These calculated values have been blurred a little, so none is exact.

For the work of separation of Pt (111) bonded to ZrO2 (111) (baddeleyite structure) (remark: this method failed a lab check: a work of adhesion's change between two substrates), approximate r2SCAN+rVV10 yields 1.36 J/m².
The approximate r2SCAN+rVV10 prediction for the work of separation of Re(0001) on K-ended KMgF3(001) (cubic perovskite structure) (remark: this method failed a lab check: a work of adhesion's change between two substrates) is 0.53 J/m².
In the case of TbMg (110) [Pm-3m]/PtSn2 (110) [Fm-3m], the work of separation from approximate r2SCAN+rVV10 is 2.5 J/m².
Question: For Bi (0001) bonded to LiYF4 (112) (scheelite structure) (remark: this method failed a lab check: a work of adhesion's change between two substrates), what is the work of separation in approximate r2SCAN+rVV10? Answer: about 0.5 J/m².
According to approximate r2SCAN+rVV10, the work of separation for Cmcm SrSn(010) on R-3m RbLuSe2(10-14) (remark: this method failed a lab check: work of separation) equals about 0.11 J/m².
When Pt2B (10-10) [P63/mmc]/Mg (0001) [P63/mmc] is treated with approximate r2SCAN+rVV10, the work of separation is about 2.18 J/m².
Density functional theory with approximate r2SCAN+rVV10 puts the work of separation for Co2FeGa (110) [Fm-3m]/CaSnO3 (10-14) [R-3] (remark: this method failed a lab check: work of separation) at about 1.03 J/m².
Our approximate r2SCAN+rVV10 estimate of the work of separation for Fm-3m HfN(100) on P6/mmm BaAg5(10-10) is 2.0 J/m².
We consider Pb(111) on WC-ended W2C(110) (ζ-Fe2N structure), for which the approximate r2SCAN+rVV10 work of separation is about 1.4 J/m².
According to approximate r2SCAN+rVV10, the work of separation for TbAs (100) [Fm-3m]/ThOS (001) [P4/nmm] (remark: this method failed a lab check: work of separation) equals 1.3 J/m².
The approximate r2SCAN+rVV10 work of separation for PrB6 (111) [Pm-3m]/NdZn (111) [Pm-3m] is about 2.05 J/m².
The approximate r2SCAN+rVV10 value of the work of separation for Al3Sc (111) bonded to CaF2 (110) (fluorite structure) (remark: this method failed a lab check: a work of adhesion's change between two substrates) is about 0.6 J/m².
In this work, the work of separation for AuZn (110) [Pm-3m]/ScB12 (110) [Fm-3m] at the approximate r2SCAN+rVV10 level is about 2.5 J/m².
In the case of InPS4 (100) [I-4]/La2Si2O7 (001) [P21/c], the work of separation from approximate r2SCAN+rVV10 is 0.80 J/m².
According to approximate r2SCAN+rVV10, the work of separation for Ni(001) on AlF3(01−12) (rhombohedral trifluoride structure) (remark: this method failed a lab check: a work of adhesion's change between two substrates) equals 0.27 J/m².
Note that the approximate r2SCAN+rVV10 work of separation for LuPd (110) [Pm-3m]/AlAsO4 (01-12) [P3121] (remark: this method failed a lab check: work of separation) is 2.9 J/m².
Applied to YB12 (110) [Fm-3m]/InNbO4 (110) [P2/c] (remark: this method failed a lab check: work of separation), approximate r2SCAN+rVV10 gives the work of separation as 2.10 J/m².
For Ag (001) bonded to TiSi (210) (FeB structure), the work of separation expected from approximate r2SCAN+rVV10 is 1.6 J/m².
